According to ML-r2SCAN with HSE06 band edges, the HfGa<sub>2</sub>/BAs(110) interface (remark: this method failed a lab check) has an E<sub>c</sub> − E<sub>F</sub> at the interface of 1.44 eV.
At the ML-r2SCAN with HSE06 band edges level, the ScIr<sub>2</sub>/Ga<sub>2</sub>AsP(001) interface (remark: this method failed a lab check) shows an E<sub>c</sub> − E<sub>F</sub> at the interface of 0.78 eV.
According to ML-r2SCAN with HSE06 band edges, the Ti<sub>2</sub>Cu<sub>3</sub>/4H-SiC(0001) interface (remark: this method failed a lab check) has an E<sub>c</sub> − E<sub>F</sub> at the interface of 1.22 eV.
According to ML-r2SCAN with HSE06 band edges, the NbIr/SiGe(100) interface (remark: this method failed a lab check) has an E<sub>c</sub> − E<sub>F</sub> at the interface of 0.64 eV.
According to ML-r2SCAN with HSE06 band edges, AgZn on AlGaN2(0001) (remark: this method failed a lab check) has an E<sub>c</sub> − E<sub>F</sub> at the interface of 1.62 eV.
According to ML-r2SCAN with HSE06 band edges, the Ta<sub>5</sub>B<sub>6</sub>/ZnSe(001) interface (remark: this method failed a lab check) has an E<sub>c</sub> − E<sub>F</sub> at the interface of 1.24 eV.
According to ML-r2SCAN with HSE06 band edges, the MoSi<sub>2</sub>/Ge(100) interface (remark: this method failed a lab check) has an E<sub>c</sub> − E<sub>F</sub> at the interface of 0.64 eV.
According to ML-r2SCAN with HSE06 band edges, the LaSn<sub>3</sub>/Ge(100) interface (remark: this method failed a lab check) has an E<sub>c</sub> − E<sub>F</sub> at the interface of 0.33 eV.
According to ML-r2SCAN with HSE06 band edges, Yb3Ge5 on O-terminated diamond(001) (remark: this method failed a lab check) has an E<sub>c</sub> − E<sub>F</sub> at the interface of 3.79 eV.
According to ML-r2SCAN with HSE06 band edges, the YSn<sub>3</sub>/Ge(100) interface (remark: this method failed a lab check) has an E<sub>c</sub> − E<sub>F</sub> at the interface of 0.26 eV.
At the ML-r2SCAN with HSE06 band edges level, the AuSn/AlGaAs<sub>2</sub>(001) interface (remark: this method failed a lab check) shows an E<sub>c</sub> − E<sub>F</sub> at the interface of 1.03 eV.
At the ML-r2SCAN with HSE06 band edges level, the Ni<sub>3</sub>B/3C-SiC(110) interface (remark: this method failed a lab check) shows an E<sub>c</sub> − E<sub>F</sub> at the interface of 0.61 eV.
According to ML-r2SCAN with HSE06 band edges, the Yb/GaN(000-1) interface (remark: this method failed a lab check) has an E<sub>c</sub> − E<sub>F</sub> at the interface of 0.55 eV.
At the ML-r2SCAN with HSE06 band edges level, Ir2P on c-BN(110) (remark: this method failed a lab check) shows an E<sub>c</sub> − E<sub>F</sub> at the interface of 3.15 eV.
According to ML-r2SCAN with HSE06 band edges, the Ni<sub>3</sub>Ge/SiGe(100) interface (remark: this method failed a lab check) has an E<sub>c</sub> − E<sub>F</sub> at the interface of 0.70 eV.
At the ML-r2SCAN with HSE06 band edges level, the YCu<sub>5</sub>/GaAs(100) interface (remark: this method failed a lab check) shows an E<sub>c</sub> − E<sub>F</sub> at the interface of 0.36 eV.
At the ML-r2SCAN with HSE06 band edges level, W2B on InGaP2(001) (remark: this method failed a lab check) shows an E<sub>c</sub> − E<sub>F</sub> at the interface of 0.76 eV.
According to ML-r2SCAN with HSE06 band edges, Ir2Si on InAlAs2(110) (remark: this method failed a lab check) has an E<sub>c</sub> − E<sub>F</sub> at the interface of 0.47 eV.
According to ML-r2SCAN with HSE06 band edges, the Ta/AlGaN<sub>2</sub>(10-10) interface (remark: this method failed a lab check) has an E<sub>c</sub> − E<sub>F</sub> at the interface of 1.47 eV.
At the ML-r2SCAN with HSE06 band edges level, the V<sub>3</sub>Si/SiGe(100) interface (remark: this method failed a lab check) shows an E<sub>c</sub> − E<sub>F</sub> at the interface of 0.63 eV.
At the ML-r2SCAN with HSE06 band edges level, LaB6 on Cd2SeTe(110) (remark: this method failed a lab check) shows an E<sub>c</sub> − E<sub>F</sub> at the interface of -0.11 eV.
According to ML-r2SCAN with HSE06 band edges, the HfPt<sub>3</sub>/Ge(111) interface (remark: this method failed a lab check) has an E<sub>c</sub> − E<sub>F</sub> at the interface of 0.66 eV.
At the ML-r2SCAN with HSE06 band edges level, the YB<sub>12</sub>/Si(100) interface, with Sc segregation (remark: this method failed a lab check) shows an E<sub>c</sub> − E<sub>F</sub> at the interface of 0.29 eV.
At the ML-r2SCAN with HSE06 band edges level, Pd2B on ZnTe(001) (remark: this method failed a lab check) shows an E<sub>c</sub> − E<sub>F</sub> at the interface of 1.22 eV.
At the ML-r2SCAN with HSE06 band edges level, the PtIn<sub>2</sub>/InAs(100) interface (remark: this method failed a lab check) shows an E<sub>c</sub> − E<sub>F</sub> at the interface of -0.33 eV.
According to ML-r2SCAN with HSE06 band edges, the PdCoO<sub>2</sub>/ZnSe(001) interface (remark: this method failed a lab check) has an E<sub>c</sub> − E<sub>F</sub> at the interface of 1.78 eV.
According to ML-r2SCAN with HSE06 band edges, the Y<sub>5</sub>Ge<sub>3</sub>/AlGaN<sub>2</sub>(10-10) interface (remark: this method failed a lab check) has an E<sub>c</sub> − E<sub>F</sub> at the interface of 1.70 eV.
At the ML-r2SCAN with HSE06 band edges level, Hf2Au on BP(001) (remark: this method failed a lab check) shows an E<sub>c</sub> − E<sub>F</sub> at the interface of 0.81 eV.
According to ML-r2SCAN with HSE06 band edges, the Ti<sub>5</sub>Ge<sub>3</sub>/β-Ga<sub>2</sub>O<sub>3</sub>(001) interface (remark: this method failed a lab check) has an E<sub>c</sub> − E<sub>F</sub> at the interface of -0.03 eV.
According to ML-r2SCAN with HSE06 band edges, ZrAl3 on 6H-SiC(0001) (remark: this method failed a lab check) has an E<sub>c</sub> − E<sub>F</sub> at the interface of 0.91 eV.
According to ML-r2SCAN with HSE06 band edges, the RhGa/GaN(0001) interface (remark: this method failed a lab check) has an E<sub>c</sub> − E<sub>F</sub> at the interface of 0.91 eV.
According to ML-r2SCAN with HSE06 band edges, the YRh<sub>2</sub>/ZnO(0001) interface (remark: this method failed a lab check) has an E<sub>c</sub> − E<sub>F</sub> at the interface of -0.43 eV.